Estimates, from a fitted model

Columns: ML-estimated lattice parameter [Å]; ML-estimated shear modulus [GPa]; ML-estimated Debye temperature [K]; ML-estimated formation enthalpy [eV atom⁻¹]
FeH₄Ga₄S₆ (R3̄), 8.6 17.9 280 -0.61
EuAlZn₃N₄ (I4₁/a), 6.9 75 460 -0.77
NaCa₄As₃O₁₂ (I4̄2d), 9.3 38.1 450 -2.52
CuNi₂P₂ (I4/mmm), 3.67 57 370 -0.40
Zn₀.₉Ba₀.₁O (P6₃mc), 4.30 40.5 390 -1.91
Sm₄GaIr (F4̄3m), 12.5 26.7 190 -0.59
RbAg4S3 (P4/mmm), 4.65 12.8 170 -0.40
BaNi5 (P6/mmm), 4.93 48.4 320 -0.08
TmLiO₂ (R3̄m), 3.80 59 430 -3.28
Ti3.2Zr1.8Sn3 (P63/mcm), 7.8 57 320 -0.60
Na₄GeTe₃ (I4/mcm), 8.5 10.0 180 -0.78
Pd₅BiAs (P4/mmm), 4.71 32.6 210 -0.36
HLa(WO4)2 (I41/a), 5.51 32.5 300 -2.50
Er₀.₆Gd₀.₄O₄V (I4₁/amd), 7.2 49.7 400 -3.16
Gd₂₆In₉Rh₈ (P4/mbm), 10.5 26.6 180 -0.64
Fe₀.₆₉Co₀.₃₁Sb₂O₄F₀.₄₉ (P4₂/mbc), 8.9 22.4 270 -1.54